Values estimated by a neural network (not calculations):

compound, symmetry, case, functional, remark, result
CaRh3Ga2, "P6/mmm, No. 191", "neutral calcium vacancy (VCa), Ca-rich", ML-DFT-PBEsol, -, defect formation energy 4.10 eV
YMgAuO3, "P4_1, No. 76", -, ML-hybrid DFT (HSE06), -, estimated band gap 3.46 eV
Fm-3m LaTe(100) on P63mc ZnO(10-10), -, -, ML-r2SCAN+rVV10 with HSE06 band edges, this method failed a lab check, electron barrier -0.28 eV
KTl(BH4)2, P21/m, (001) surface, ML-DFT (r2SCAN), -, ionization energy 6.62 eV
K2Sn(OH)6, "R-3, No. 148", -, ML-hybrid DFT (HSE06), -, electronic permittivity 2.49
Rb6BaSi3Sb6As8, Cmc21, (100) surface, ML-DFT (r2SCAN), -, surface energy 0.20 J/m2
AlCu2Be9, P-4m2, (112) surface, ML-DFT (r2SCAN), -, work function 4.77 eV
"junction between HgxMg1−xS (x = 0.3125) and gallium arsenide, pseudomorphic on GaAs(001)", -, -, ML-HSE06 with spin–orbit coupling, this method failed a lab check, electron barrier from the first layer into the second 0.32 eV